ML estimates for possibly hypothetical materials.

[ML-r2SCAN] Sc₂Po₃P₄Pt₂S₁₂ (P2₁): ZPVE = 43 meV/atom
[ML-r2SCAN] TbAsS (Pnma): ZPVE = 32 meV/atom
[ML-r2SCAN] SrSe₂ (I4/mcm): ZPVE = 23 meV/atom
[ML-r2SCAN] Mg₂SnPd₂Ru₂F₁₆ (C2/c): ZPVE = 53 meV/atom
[ML-r2SCAN+rVV10] MnPbSe₄ (P2/m): ZPVE = 25 meV/atom
[ML-r2SCAN] ScPt₂Si (Cmcm): ZPVE = 35 meV/atom
[ML-r2SCAN] PrPd₂B₂C (I4/mmm): ZPVE = 61 meV/atom
[ML-r2SCAN+rVV10] Al7S10 (R32): ZPVE = 54 meV/atom
[ML-r2SCAN+rVV10] SrLaAgTe₂Se (Cmcm): ZPVE = 18 meV/atom
[ML-r2SCAN+rVV10] AgSn2O3F (P21/m): ZPVE = 53 meV/atom
[ML-r2SCAN] LiHf₂TeO₆ (Pcca): ZPVE = 63 meV/atom
[ML-r2SCAN+rVV10] In₂F₃ (C2/m): ZPVE = 34 meV/atom
[ML-r2SCAN+U] Sr₂Sn(SeO₃)₃ (P1̄): ZPVE = 61 meV/atom
[ML-r2SCAN] Lu₂CuB₄O₁₀ (P2₁/c): ZPVE = 103 meV/atom
[ML-r2SCAN+rVV10] C₆H₆AgIO₄ (Pban): ZPVE = 180 meV/atom
[ML-r2SCAN+rVV10] ZnSi₄Sn₃Sb₈ (I4̄2d): ZPVE = 30 meV/atom
[ML-r2SCAN] NaScO₂ (R3̄m): ZPVE = 62 meV/atom
[ML-r2SCAN] YScWN₄ (P6₃): ZPVE = 71 meV/atom
[ML-r2SCAN] Sc3Si2 (P4/mbm): ZPVE = 42 meV/atom
[ML-r2SCAN+U] SrNiP₂O₇ (C2/c): ZPVE = 89 meV/atom
[ML-r2SCAN] Gd₂₁Cr₂In₇Si₈ (I4/mcm): ZPVE = 23 meV/atom
[ML-r2SCAN] Na2AlSO4F3 (P-1): ZPVE = 79 meV/atom
[ML-r2SCAN+rVV10] In4Sb3P (P-43m): ZPVE = 25 meV/atom
[ML-r2SCAN+rVV10] TlLiBr₂ (P4/nmm): ZPVE = 22 meV/atom